A machine-learned model estimated all of the following values to approximate the stated functional; they are not calculations or measurements. Some random noise has been added.

In ML-HSE06, the binding energy (separated minus paired, all defects neutral) associated with the Hf-on-Si substitution as a nearest neighbour of Sn at a site normally held by Si in SiGe is 0.6 eV.
Method: ML-HSE06; property: neutral-pair binding energy (positive when the pair is more stable than its separate neutral parts); structure: the first-neighbour pair formed by Cd at a site normally held by Ge and the N_i defect in SiGe; value: about 1.7 eV.
Method: ML-HSE06; property: neutral complex binding energy; structure: the nearest-neighbour configuration of the C-on-Al substitution and Mo at a site normally held by Al in AlAs; value: 0.8 eV.
The entry for the W interstitial at the junction of MgGa2 and Ge(001) (remark: an idealized interface) records the ML-r2SCAN interface segregation energy as -3.2 eV.
The ML-HSE06 result for the binding energy of the nearest-neighbour configuration of an interstitial Pt atom and the B_i defect in litharge-type SnO (remark: all defects neutral) is 1.07 eV.
If ML-r2SCAN is used for an interstitial H atom at the junction of Gd3Si5 (AlB2 type with ordered vacancies) and Ge(111) (remark: an idealized interface), the resulting dopant segregation energy (best interface site relative to the semiconductor interior, negative if the interface is preferred) is about -2.00 eV.
The ML-HSE06 result for the total neutral-cluster binding energy of a vacancy whose nearest neighbours include three C in silicon is 1.14 eV.
At the ML-HSE06 level, the pair binding strength (energy by which the neutral pair lies below its separate neutral constituents) for an interstitial Ti atom and one Cl atom in an interstitial position in adjacent positions in the Ge lattice is 0.53 eV.
For an interstitial H atom placed at the amorphous Ga0.7La0.3O1.5-on-Si(001) interface (remark: an idealized interface; a learned potential made the glass), ML-r2SCAN gives the interface segregation energy as -1.2 eV.
For reference, the ML-r2SCAN+rVV10 separation energy per unit area (after relaxation, impurity kept on the side that minimizes the energy) for Fe(110) deposited over 0.44 ML of Ti on WO3(001) (monoclinic tungsten trioxide structure) (remark: this method failed a lab check: a work of adhesion's change between two substrates) is about 2.26 J/m2.
Method: ML-HSE06; property: trap binding energy (last interstitial only, all species neutral, positive if trapped); structure: a cluster of two Mg substituted next to a vacancy in germanium after capturing the Cu_i defect; value: 1.3 eV.
Here the pair binding energy (neutral charge states, negative if unbound) for H at an interstitial site next to P occupying one O site in SiO2 is given by ML-HSE06 as 4.6 eV.
